a-P0.9Hf0.1O2.45 deposited on gallium nitride
functional: ML-r²SCAN with hybrid band edges
remark: a learned potential made the glass; this method failed a lab check
conduction band discontinuity (insulator relative to the semiconductor): 4.8 eV

Ca6O8Ti [Fm-3m]
functional: ML-r²SCAN
remark: without LO-TO splitting
highest-frequency Γ mode without LO–TO splitting: 573 1/cm

amorphous Al66Si34 oxynitride with 37% N
functional: ML-r²SCAN+rVV10
remark: a learned potential made the glass
mass density (ρ): 3.0 g/cm³

Bi2La2SZr(21-30) surface [P63/mmc]
functional: ML-r²SCAN
electron work function: 3.4 eV